{"formula": "Re (0001)/CoSi (001) stack", "xc": "ML-r2SCAN+rVV10", "remark": "this method failed a lab check", "work of separation W_sep [J m⁻²]": 4.38}
{"formula": "Mo (110)/KBr (001) stack", "xc": "ML-r2SCAN+rVV10", "remark": "this method failed a lab check", "work of separation W_sep [J m⁻²]": 0.47}
{"formula": "Li (110)/α-cristobalite-type SiO2 (001) stack", "xc": "ML-r2SCAN+rVV10", "remark": "this method failed a lab check", "work of separation W_sep [J m⁻²]": 2.38}
{"formula": "Al3Sc (111)/C-ended WC (0001) stack", "xc": "ML-r2SCAN+rVV10", "remark": "this method failed a lab check", "work of separation W_sep [J m⁻²]": 5.41}
{"formula": "CuZn (110)/RuO2 (110) stack", "xc": "ML-r2SCAN+rVV10", "remark": "this method failed a lab check", "work of separation W_sep [J m⁻²]": 1.99}
{"formula": "Mg (0001)/RuSi (110) stack", "xc": "ML-r2SCAN+rVV10", "remark": "this method failed a lab check", "work of separation W_sep [J m⁻²]": 2.17}
{"formula": "Mo (110)/diamond-type C (110) stack", "xc": "ML-r2SCAN+rVV10", "remark": "this method failed a lab check", "work of separation W_sep [J m⁻²]": 5.64}
{"formula": "Nb (110)/RuB2 (110) stack", "xc": "ML-r2SCAN+rVV10", "remark": "this method failed a lab check", "work of separation W_sep [J m⁻²]": 4.92}
{"formula": "Sn (100)/ZnF2 (110) stack", "xc": "ML-r2SCAN+rVV10", "remark": "this method failed a lab check", "work of separation W_sep [J m⁻²]": 0.47}
{"formula": "TiN (001)/Ti-ended Ti2SC (0001) stack", "xc": "ML-r2SCAN+rVV10", "remark": "this method failed a lab check", "work of separation W_sep [J m⁻²]": 2.91}
{"formula": "Os (0001)/CaWO4 (001) stack", "xc": "ML-r2SCAN+rVV10", "remark": "this method failed a lab check", "work of separation W_sep [J m⁻²]": 0.88}
{"formula": "Co(0001) on CoO-ended PtCoO2(01−11) (delafossite structure)", "xc": "ML-r2SCAN+rVV10", "remark": "this method failed a lab check", "work of separation W_sep [J m⁻²]": 2.87}
{"formula": "Sn (100)/Ta2O5 (100) stack", "xc": "ML-r2SCAN+rVV10", "remark": "this method failed a lab check", "work of separation W_sep [J m⁻²]": 0.46}
{"formula": "Cu(111) on SiO2(0001) (quartz structure)", "xc": "ML-r2SCAN+rVV10", "remark": "this method failed a lab check", "work of separation W_sep [J m⁻²]": 0.32}
{"formula": "Ba (110)/YTaO4 (010) stack", "xc": "ML-r2SCAN+rVV10", "remark": "this method failed a lab check", "work of separation W_sep [J m⁻²]": 0.81}
{"formula": "Ir (001)/CoSi2 (110) stack", "xc": "ML-r2SCAN+rVV10", "remark": "this method failed a lab check", "work of separation W_sep [J m⁻²]": 5.26}
{"formula": "Na (110)/Y2O3 (110) stack", "xc": "ML-r2SCAN+rVV10", "remark": "this method failed a lab check", "work of separation W_sep [J m⁻²]": 0.64}
{"formula": "TiAl(101) on Pd2Si(11−21) (Fe2P structure)", "xc": "ML-r2SCAN+rVV10", "remark": "this method failed a lab check", "work of separation W_sep [J m⁻²]": 3.39}
{"formula": "CuZn (110)/TiSi-ended Ti5Si3 (10−11) stack", "xc": "ML-r2SCAN+rVV10", "remark": "this method failed a lab check", "work of separation W_sep [J m⁻²]": 2.95}
{"formula": "Fe (110)/TaB (111) stack", "xc": "ML-r2SCAN+rVV10", "remark": "this method failed a lab check", "work of separation W_sep [J m⁻²]": 4.79}
{"formula": "Ga(010) on ZnWO4(010) (wolframite structure)", "xc": "ML-r2SCAN+rVV10", "remark": "this method failed a lab check", "work of separation W_sep [J m⁻²]": 0.65}
{"formula": "RuAl (110)/Ta-ended Ta2N (0001) stack", "xc": "ML-r2SCAN+rVV10", "remark": "this method failed a lab check", "work of separation W_sep [J m⁻²]": 5.53}
{"formula": "RuAl (110)/α-cristobalite-type SiO2 (001) stack", "xc": "ML-r2SCAN+rVV10", "remark": "this method failed a lab check", "work of separation W_sep [J m⁻²]": 2.06}
{"formula": "Cr (110)/B-ended ZrB2 (0001) stack", "xc": "ML-r2SCAN+rVV10", "remark": "this method failed a lab check", "work of separation W_sep [J m⁻²]": 5.83}